Surrogate-model predictions (not simulated directly):

SiZr on amorphous HfO2 / ML-r²SCAN (remark: a learned potential made the glass; this method failed a lab check) / effective work function: 3.61 eV
tetragonal barium thiosilicate (I-42m) / ML-r²SCAN (remark: without LO-TO splitting) / ω_max(Γ): 512 cm⁻¹
amorphous Ge54Ag13Sn7Te26 / ML-r²SCAN (remark: a learned potential made the glass) / static relative permittivity εr: 30.6
monoclinic Be3SrNaRb4B5O14 (P21/c), T = 300 K / ML-r²SCAN / lattice thermal conductivity without isotope scattering: 0.93 W m-1 K-1
orthorhombic Mo3KSi2O9 (Ama2) / ML-r²SCAN / estimated band gap: 0.72 eV
interface of AlN with Mg0.3125Zn0.6875O (substrate: In0.125Al0.75Ga0.125N(0001)) / ML-HSE06 + SOC (remark: this method failed a lab check) / band offset CBM(Mg0.3125Zn0.6875O) − CBM(AlN): -1.34 eV
body-centered cubic niobium, dilute-limit Pt incorporation / ML-r²SCAN / heat of solution with respect to the pure elemental solute: -1.91 eV
tetragonal scandium gallium germanide ScGa2Ge (I4/mmm) / ML-r²SCAN, quasi-harmonic to first order / r2SCAN-calculated average linear thermal expansivity at T = 300 K: 17.4 ppm/K
Te28Si3Se69 glass / ML-r²SCAN (remark: a learned potential made the glass) / static relative permittivity εr: 16.0
hexagonal erbium copper germanide ErCuGe (P63mc) / ML-r²SCAN / enthalpy of formation: -0.76 eV atom⁻¹
tetragonal lanthanum yttrium aluminum nitride LaY2AlN (P4/mmm), (111)-oriented surface / ML-LDA / E_surf: 1.38 J m-2
Ga (P63/mmc), dilute Mo solute / ML-r²SCAN / heat of solution with respect to the pure elemental solute: 0.50 eV
MgB2 deposited on Si(100), with interfacial Mg / ML-r²SCAN / interface energy E_int: 0.94 J m-2
61.3Al2O3–27.4SiO2–11.3MgO glass (mol%) / ML-r²SCAN+rVV10 (remark: a learned potential made the glass) / mass density ρm: 3.00 g cm⁻³
trigonal Th2NaS2Si (P-3m1), (01-12)-oriented surface / ML-PBEsol / E_vac − EF: 3.00 eV
interface of In0.4375Al0.5625As0.875Sb0.125 with In0.75Ga0.25As0.875P0.125 (substrate: InP(001)) / ML-HSE06 + SOC (remark: this method failed a lab check) / band offset VBM(In0.4375Al0.5625As0.875Sb0.125) − VBM(In0.75Ga0.25As0.875P0.125): -0.11 eV